Surrogate-model predictions

{"compound": "I4/mmm ZrAl3(001) on Fd-3m ZrMo2(100)", "method": "ML-predicted r²SCAN+rVV10", "work of separation W_sep [J/m2]": 3.7}
{"compound": "film of orthorhombic Ge2ON2(100) on hexagonal K3P(0001)", "method": "ML-predicted r²SCAN+rVV10", "work of separation W_sep [J/m2]": 2}
{"compound": "P-3m1 Nd2O3(01-11) on R-3 ZnPtF6(01-12)", "method": "ML-predicted r²SCAN+rVV10", "work of separation W_sep [J/m2]": 1.5}
{"compound": "Ga(010) in contact with CrB-type NbB(111)", "method": "ML-predicted r²SCAN+rVV10", "remark": "this method has passed no lab check, and failed one on pairs that react", "work of separation W_sep [J/m2]": 2.9}